The numbers that follow are not calculations or measurements: all are machine-learned estimates of what the specified method would give. Some random noise has been added.

With the surrogate hybrid DFT (HSE06) functional, the binding energy (positive if they attract) (between neutral defects) for indium-site iron neighboring indium-site tin (Fe_{In}–Sn_{In}) in bixbyite In2O3 works out to 0.06 eV.
With the surrogate hybrid DFT (HSE06) functional, the pairing energy (isolated neutral defects minus neutral pair, positive if bound) for Pt on the Te sublattice and substitutional Sn on the Te site side by side in single-layer MoTe2 works out to 1.10 eV.
System: the Re_Al–Ni_i pair in wurtzite aluminum nitride (No. 186); functional: surrogate hybrid DFT (HSE06); pairing energy (energy cost of separating the pair) for neutral defects: 1.3 eV.
The surrogate hybrid DFT (HSE06) prediction for the E_bind (neutral pair from neutral constituents, isolated defects minus complex) of interstitial Pt next to interstitial Ta in 4H-SiC (P63mc) is about 3.0 eV.
The surrogate hybrid DFT (HSE06) prediction for the association energy (> 0 is attractive) for neutral defects of the S–B complex ($\mathrm{S_{O}}$–$\mathrm{B_{Sn}}$) in α-tin(II) oxide (No. 129) is about 0.9 eV.
Density functional theory with surrogate hybrid DFT (HSE06) puts the pair binding energy (neutral charge states, negative if unbound) for single-layer WS2 with O substituting for S sitting right next to In occupying one W site at 0.7 eV.
For Cr on Ge's site next to Ga on Ge's site in alpha-quartz GeO2 (P3121), the binding energy (positive if they attract) (between neutral defects) at the surrogate hybrid DFT (HSE06) level of theory is 1.7 eV.
Note on the complex formed by a N substitutional on As and an Ag substitutional on Ga in zinc blende GaAs: association energy (positive if bound) for neutral pair from neutral constituents with surrogate hybrid DFT (HSE06) is about 0.5 eV.
The table lists the surrogate hybrid DFT (HSE06) binding energy (neutral defects, energy released on pairing) for a C_O-Ge_Ti pair in rutile (titanium dioxide) as -0.61 eV.
With exchange and correlation described by surrogate hybrid DFT (HSE06), the association energy (energy released on pairing) for neutral pair from neutral constituents for the Ni–Al complex (Niᵢ–Al_B) in h-BN (#194) is about 1.88 eV.
Based on surrogate hybrid DFT (HSE06), the binding energy (positive if they attract) (between neutral defects) for the complex formed by a hafnium substitutional on indium and an arsenic substitutional on indium in cubic In2O3 is estimated at 0.7 eV.
Result for Nb on Ge's site next to interstitial F in alpha-quartz GeO2 (P3121), surrogate hybrid DFT (HSE06) level, binding energy (positive if they attract) (between neutral defects): 4.73 eV.
Turning to an aluminum vacancy adjacent to interstitial palladium (V_Al–Pd_i) in AlAs, the surrogate hybrid DFT (HSE06) binding energy (positive if they attract) (between neutral defects) amounts to about 4.0 eV.
Here the binding energy of the complex (positive means attraction) for neutral pair from neutral constituents for an interstitial palladium atom adjacent to an interstitial aluminum atom in o-hafnia (Pca2₁, no. 29) is given by surrogate hybrid DFT (HSE06) as 1.44 eV.
Modelling Si on Te's site next to interstitial Pt in zinc-blende CdTe (F-43m) with surrogate hybrid DFT (HSE06), one finds that the binding energy Eb (neutral pair from neutral constituents, energy released on pairing) is 1.8 eV.
